Estimates, from a fitted model

# ML-estimated volume per atom [Å³/atom]; ML-estimated energy of formation [eV/atom]; ML-estimated fusion temperature [K]
MnP2F12: 13.92 -2.79 365
Sr7As23O44: 15.97 -1.84 937
Mg3Zn7PtC4N10: 13.88 -0.40 1320
Ce3Sb4Pd3: 23.9 -1.12 1618
LiSeF5: 13.87 -2.15 433
Ba2Fe3ErO7: 13.54 -2.56 1792
TbNiSb3: 22.9 -0.65 1337
CaNaAlSi2O9: 13.04 -2.90 1493
LaCoSb3: 24.3 -0.66 1384
ReTiC5Br3O5: 20.6 -0.91 682
KBaAs: 35.9 -0.94 1277
CdCl14Mo6: 25.1 -1.09 672
RbGa0.09Cr0.91F4: 15.37 -3.09 1215
RbLaTe4: 37.2 -1.14 1240
Sr3Cu3Sc4O12: 12.39 -2.90 2022
ZrSi0.5As0.7Pd0.04Te0.76: 22.0 -1.00 1644
VSnSeO5F: 13.51 -1.82 1096
DySn2Pt2: 21.0 -0.90 1718
FH7O3V6: 7.88 -1.13 1363
K2LiFeF6: 13.20 -2.96 1024
IH4C7S2F: 14.40 0.01 495
LiVAu2F14: 13.41 -1.80 475
Co2ErBV2Se10: 20.6 -0.76 1146
Zr0.4Nb0.6C: 11.69 -0.90 3448
R-3m Sc2SnSe4: 24.7 -1.43 1487
H7Au5C5F4: 12.93 -0.26 457
RuSePbO6: 13.45 -1.05 1092
R3m Tl3SbO3: 21.1 -0.96 763
NiGaSe: 16.67 -0.52 1125
Rb4Ni3F10: 14.78 -2.64 1282
KMnF5: 14.75 -2.73 768
Rb4PbO4: 23.1 -1.42 978